Estimated by a model fitted to DFT

ML-HSE06 predicts that a nearest-neighbor pair of W substituting for Hf and K on the Hf site in monoclinic HfO2 has a binding energy of the pair in charge state +1 of 0.83 eV.